Surrogate-model predictions

ML-HSE06 run on 4H-SiC (space group P63mc), F replacing a C atom next to Sn at a C site finished: equilibrium binding energy at the conduction band's bottom = 1.87 eV
estimated HSE06 run on monoclinic ZrO2 (space group P21/c), first-neighbour pair formed by the H interstitial and C at a site normally held by Zr finished: binding energy (positive if they attract) (Fermi level at mid-gap) = 1.32 eV
surrogate HSE06 run on monoclinic HfO2, 1NN complex of one Zr atom in place of a host Hf atom with a single Na interstitial finished: fixed-charge binding energy (q = 0) = 0.33 eV
ML-HSE06 run on monoclinic Ga2O3, Ni on Ga's site next to S on O's site finished: neutral binding energy = 0.69 eV
ML-predicted HSE06 run on α-Al2O3, single Be atom replacing Al as a nearest neighbour of one Sn atom in place of a host Al atom finished: binding energy (positive if they attract) (Be_Al(0) + Sn_Al(+1) → Be_Al–Sn_Al(+1)) = 0.29 eV
estimated HSE06 run on 2H-MoS2, F on the S sublattice and Fe at an interstitial site on neighbouring sites finished: association energy for F_S(0) + Fe_i(0) → F_S–Fe_i(0) = 0.9 eV
ML-estimated HSE06 run on zinc-blende GaAs, Sb-on-Ga substitution and Sr at a site normally held by Ga on neighbouring sites finished: binding energy (positive if they attract) (between neutral defects) = 1.8 eV
surrogate HSE06 run on alpha-GaN, Ga at an interstitial site with substitutional Fe on the Ga site as its nearest neighbour finished: binding energy (positive if they attract) (Fermi level at mid-gap) = 2.03 eV
ML-predicted HSE06 run on 2H-WS2 (space group P63/mmc), Re_W substitutional defect paired with the Zn-on-W substitution at nearest-neighbour distance finished: binding energy of the 0 complex = 0.72 eV
ML-HSE06 run on HfZrO4 (space group Pc), La on Zr's site next to Se on O's site, an ordered alloy finished: binding energy of the complex formed via La_Zr(-1) + Se_O(+2) → La_Zr–Se_O(+1) = 0.75 eV
ML-HSE06 run on zinc-blende CdTe (space group F-43m), first-neighbour pair formed by Li at a site normally held by Cd and substitutional In on the Cd site finished: binding energy associated with In_Cd(+1) + Li_Cd(-1) → In_Cd–Li_Cd(0) = 0.32 eV
surrogate HSE06 run on hexagonal La2O3 (space group P-3m1), nearest-neighbor pair of the La vacancy and a C_La substitution finished: binding energy (positive if they attract) (C_La(+1) + v_La(-3) → C_La–v_La(-2)) = 0.92 eV
ML-estimated HSE06 run on wurtzite ZnO (space group P63mc), tin replacing a zinc atom paired with a manganese atom at an interstitial site finished: binding energy (Fermi level at the conduction band's bottom) = 0.76 eV
surrogate HSE06 run on β-Si3N4, Ti on the Si site next to Zr substituting for Si finished: complex binding energy with E_F at the conduction band's bottom = -0.77 eV
ML-predicted HSE06 run on CuAu-I ordered InGaAs2 (space group P-4m2), complex of a single Ca atom replacing Ga and the As monovacancy at nearest-neighbour separation, an ordered alloy finished: reaction energy gain for Ca_Ga(-1) + v_As(+1) → Ca_Ga–v_As(0) = 0.88 eV
ML-predicted HSE06 run on zinc-blende AlAs, first-neighbour pair formed by Zn substituting for Al and a vacancy on the Al sublattice finished: Fermi-level-dependent binding energy at the conduction band's bottom = -1.07 eV
surrogate HSE06 run on fluorite CaF2, Cl_F substitutional defect as a nearest neighbour of the Ge-on-Ca substitution finished: association energy for Cl_F(0) + Ge_Ca(-2) + e⁻ → Cl_F–Ge_Ca(-3) = 1.26 eV
ML-estimated HSE06 run on α-quartz SiO2, Zn substituting for Si adjacent to substitutional Ba on the Si site finished: binding energy, neutral complex from neutral partners = 3.17 eV
surrogate HSE06 run on zinc-blende SiGe (space group F-43m), O on Si's site next to Pt on Si's site, an ordered alloy finished: reaction energy gain for O_Si(0) + Pt_Si(-1) → O_Si–Pt_Si(-1) = 0.66 eV
ML-HSE06 run on wurtzite AlN (space group P63mc), K_Al-Mn_Al pair finished: binding energy (positive if they attract) (K_Al(-2) + Mn_Al(-1) → K_Al–Mn_Al(-3)) = -0.91 eV
ML-HSE06 run on sphalerite ZnTe, tellurium replacing a zinc atom beside calcium replacing a zinc atom finished: equilibrium binding energy at mid-gap = 0.17 eV
ML-predicted HSE06 run on diamond (C), nearest-neighbour pair of Cl at an interstitial site and a single C interstitial finished: stabilization energy of the pair in C_i(0) + Cl_i(+1) → C_i–Cl_i(+1) = 3.74 eV
ML-estimated HSE06 run on α-quartz GeO2 (space group P3121), interstitial carbon beside manganese in place of one germanium atom finished: E_B (neutral) = 1.7 eV
ML-HSE06 run on zinc-blende ZnS, Ge on Zn's site next to interstitial F finished: defect-pair binding energy for Ge_Zn(0) + F_i(-1) → Ge_Zn–F_i(-1) = 0.28 eV